# Output of a DFT surrogate for known or invented materials (not calculations)

Compound & Symmetry & Case & Theory & Remark & Result \\
\hline
Mg$_2$AuZn$_2$ & R$\bar{3}$, #148 & - & ML-r2SCAN & - & plasma frequency ω$_p$ 5.95 eV \\
K$_5$Na$_5$Ta$_2$W$_2$S$_{16}$ & P$\bar{1}$, #2 & - & ML-r2SCAN & - & ΔE$_f$ -1.22 eV/atom \\
Ca$_5$Cu$_5$Br$_4$Cl$_6$O$_5$ & P2$_1$, #4 & - & ML-HSE06 & - & predicted band-gap energy 2.65 eV \\
Hf$_{0.62}$Al$_{0.21}$Zr$_{0.17}$O$_x$ glass & - & - & ML-r2SCAN+rVV10 & a learned potential made the glass & Young's modulus of elasticity 151 GPa \\
TiPd$_6$C$_2$ & Pmn2$_1$, #31 & - & ML-r2SCAN & - & predicted band-gap energy 0.00 eV \\
K2Na4TcMo2S9 & P-1 & - & ML-r2SCAN+rVV10 & - & conduction-band effective mass 7.0 mₑ \\
GaN(10$\bar{1}$0)/Sr(111) interface & - & - & ML-r2SCAN+rVV10 with HSE06 band edges & - & electron barrier height 1.08 eV \\
MnO$_5$ & Cmcm, #63 & (0 1 0)-oriented surface & ML-r2SCAN+D4 & - & ionization potential (IP) 6.99 eV \\
Cd$_2$RuO$_4$ & I4/mmm, #139 & paired Ru-on-Cd and Cd-on-Ru antisites, charge: 0 & ML-r2SCAN & - & site-exchange energy for two neighboring atoms 2.04 eV \\
Ca$_2$AuNiN$_2$ & Pmmm, #47 & - & ML-r2SCAN & - & plasma frequency ω$_p$ 3.97 eV \\
BaZrV$_2$O$_8$ & C2/m, #12 & - & ML-HSE06 & - & electronic dielectric constant 3.38 \\
CsAgPuS$_3$ & Cmcm, #63 & - & ML-r2SCAN+rVV10 & - & conduction-band effective mass 7.6 mₑ \\
AlPO3 & Pnma & temperature: 300 & ML-r2SCAN+rVV10 & - & isotope-pure κ$_{ph}$ at T = 300 K, averaged over directions (BTE, r2SCAN) 11.2 W/mK \\
Mn & P4132 & dilute Sb solute & ML-r2SCAN & - & E$_{sol}$ relative to the pure solute element -0.15 eV \\
KScS$_4$ & P4/nbm, #125 & - & ML-r2SCAN+rVV10 & - & ΔE$_f$ -1.33 eV/atom \\
Co impurity in Ru at T = 850 K & - & - & ML-r2SCAN & - & grain boundary segregation free energy -0.33 eV \\
Sn$_{0.61}$Ga$_{0.3}$W$_{0.09}$O$_x$ glass & - & - & ML-r2SCAN with HSE06's shift & a learned potential made the glass; this method failed a lab check & predicted Tauc band gap 2.99 eV \\
MgCr$_2$Se$_4$ & Fd$\bar{3}$m, #227 & - & ML-r2SCAN & - & predicted band-gap energy 1.14 eV \\
diyttrium trisulfide & P2$_1$/m, #11 & (0 0 1)-oriented surface & ML-r2SCAN+rVV10 & - & ionization potential (IP) 6.21 eV \\
Mg$_2$GaSn & P4/mmm, #123 & - & ML-r2SCAN & - & compression modulus 51.0 GPa \\
PbV4Te3 & Cm & - & ML-r2SCAN & - & compression modulus 38.6 GPa \\
Zn0.4375Cd0.5625S/Ge on GaAs(001) & - & - & ML-HSE06 with spin–orbit coupling & this method failed a lab check & conduction band offset E$_c$(Ge) − E$_c$(Zn$_{0.4375}$Cd$_{0.5625}$S) 0.24 eV \\
Mg$_2$Si$_2$As$_3$P & C2, #5 & point defect Ge$_\text{P}$ & ML-HSE06 & further charges may be stable & (0/-) charge transition level above the VBM 0.86 eV \\
amorphous Fe61B31Hf8 & - & - & ML-r2SCAN & a learned potential made the glass & gravimetric density 8.22 g/cc \\